These notes report only estimates from a machine-learned model of what the named methods would give, not calculations or measurements. Some random noise has been added.

The value we adopt for the ML-HSE E_bind (neutral defects, isolated defects minus complex) of interstitial Ag next to interstitial N in zinc-blende SiGe (F-43m, an ordered alloy) is 1.37 eV.
Within ML-HSE, the E<sub>bind</sub> for neutral pair from neutral constituents (isolated defects minus complex) for a C-on-Ge substitution adjacent to a Sc-on-Ge substitution in zinc blende Si<sub>0.5</sub>Ge<sub>0.5</sub> (ordered alloy) comes to 0.0 eV.
In ML-HSE, the total neutral-cluster binding energy associated with a single SnAl3V defect in diamond-cubic germanium is about 2.1 eV.
ML-r²SCAN dopant segregation energy for a single Ni interstitial at the SiGe(100) face beneath a layer of Sr5Si3 (remark: an idealized interface): about -1.20 eV.
We consider an overlayer of Pb(111) on B-terminated TaB2(0001) with 0.71 ML of B at the buried interface (remark: not checked against measurements), for which the ML-r²SCAN work of adhesion (energy per area to part the interface into relaxed surfaces, leaving the impurity where the energy is lower) is 0.63 J/m2.
The ML-HSE binding energy of the complex (positive means attraction) for neutral pair from neutral constituents for the Li_{Sr}-Cu_{Sr} associate in tetragonal SrTiO3 (I4/mcm, tetragonal) is 0.50 eV.
For chlorine on the oxygen site paired with a ruthenium interstitial defect in bromellite (BeO), the binding energy of the complex (neutral defects, positive if bound) expected from ML-HSE is -0.8 eV.
As for the NiAl(110)/YB2(10-11) interface with a sheet density of 4.2e14 Cl atoms per cm² (remark: this method has passed no lab check, and failed one on pairs that react), the relaxed separation energy per unit area with ML-r²SCAN+rVV10 comes out at 0.3 J/m2.
Property: impurity-modified work of separation; system: CuAu(101)/4H-structured SiC(11-20) with 6.5e14 H atoms per square centimetre between film and substrate (remark: not checked against measurements); ML-r²SCAN value: 1.1 J/m2.
